Estimates for ideal, clean interfaces

At the ML-r²SCAN+rVV10 level, a beryllium(0001)/vanadium nitride (100) junction shows a work per unit area to separate the interface into two free surfaces of 1.86 J/m2. According to ML-r²SCAN+rVV10, a film of rhodium(001) on titanium monosilicide (110) (FeB structure) (remark: this method has passed no lab check, and failed one on pairs that react) has a reversible work per unit area to separate the interface into two free surfaces of 4.77 J/m2. According to ML-r²SCAN+rVV10, a zinc oxide (10$\bar{1}$0)/cesium sulfide (001) junction has a work per unit area to separate the interface into two free surfaces of 0.73 J/m2. At the ML-r²SCAN+rVV10 level, a ThIr$_{5}$(10$\bar{1}$0)/Pt$_{2}$Si$_{3}$(0001) junction shows a work per unit area to separate the interface into two free surfaces of 4.07 J/m2.